A fitted model's guesses for possibly hypothetical materials (not calculations).

| compound | symmetry | theory | hole effective mass mp* [m₀] |
|---|---|---|---|
| Ga₈CrV₇O₂₄ (gallium chromium vanadium oxide) | P3̄m1 | ML-r²SCAN+U | 8.1 |